Wherever a method is named below, the value is a machine-learned estimate of what it would give, not a calculation or measurement. Some random noise has been added.

For reference, the ML-r2SCAN relaxed work of adhesion for Re(0001) on rock salt-type TiC(110) with B at 1/4 monolayer coverage trapped beneath the film (remark: not checked against measurements) is 4.62 J/m2.
For a system consisting of the PtPb4/Ge(111) interface with the H interstitial (remark: an idealized interface), the ML-r2SCAN segregation energy per dopant atom is -1.07 eV.
With ML-r2SCAN, the interface segregation energy for the Mo_i defect located at the Ge(110)/V (bcc) boundary (remark: an idealized interface) is about -3.33 eV.
Question: For an extra Na atom between lattice sites trapped by the dopant-decorated vacancy In3V in germanium (remark: all defects neutral), what is the incremental interstitial binding energy in ML-HSE06? Answer: 1.03 eV.
The predicted sequential binding energy (energy with which the preformed neutral cluster holds one further neutral interstitial) for Ge (Fd-3m) containing the F_i defect attached to the Te2V cluster, using ML-HSE06, is 1.95 eV.
Entry for an interstitial H atom at the interface between BaGe6 and Si(001) (remark: an idealized interface): ML-r2SCAN best-site segregation energy (interface minus semiconductor interior) = -1.33 eV.
Our ML-r2SCAN estimate of the segregation energy per dopant atom for a substitutional S atom at the interface that Si(111) forms with TiB2 (AlB2 type) (remark: an idealized interface) is -3.3 eV.
The ML-HSE06 result for the neutral-pair binding energy (positive when the pair is more stable than its separate neutral parts) of the first-neighbour pair formed by Nb at an interstitial site and N at an interstitial site in GaSb (F-43m) is 2.4 eV.
Our ML-r2SCAN estimate of the minimum segregation energy (interface minus semiconductor interior, at the most favourable site) for substitutional Se at the interface of HfGe on Si(111) (remark: an idealized interface) is about -1.7 eV.
Within the ML-HSE06 approximation, the full dissociation energy (cost of separating the cluster into a vacancy and individual dopants, all neutral) for the Be2Sb2V cluster in Ge (Fd-3m) takes the value about 4.9 eV.
If ML-HSE06 is used for a defect pair in SiGe (F-43m) with the La-on-Ge substitution next to Na on the Si sublattice, the resulting pair binding strength (energy by which the neutral pair lies below its separate neutral constituents) is 2.8 eV.
